1. amorphous Zn61Sn27Ga12 oxide: ML-r2SCAN+rVV10 (remark: a learned potential made the glass) average distance between bonded atoms 2.007 Å
2. Ga4Te3Se3 in #160: ML-r2SCAN+rVV10 44 component of the elastic stiffness tensor in Voigt notation 18.9 GPa
3. Ti2Pd on top of GaSb(001): ML-r2SCAN with HSE06 band edges (remark: this method failed a lab check) p-type Schottky barrier height 0.19 eV
4. In4Cu7Pd3Au5 in P-3m1: ML-DFT-r2SCAN B/G 5.44
5. Be3Cd4Si3O12Se in P-43n: ML-r2SCAN+U 12 component of the elastic stiffness tensor in Voigt notation 97 GPa
6. RbNa2Al4Hf6N13 in P-1: ML-r2SCAN+rVV10 electron effective mass mn* (density of states) 1.68 m₀
7. Al3NbO8 in #10: ML-r2SCAN+U amorphous limit of the lattice thermal conductivity 2.45 W m-1 K-1
8. yttrium tungstate (Y2W3O12) in #70: ML-r2SCAN + SOC conduction-band spin-splitting constant α 0.0000 eV Å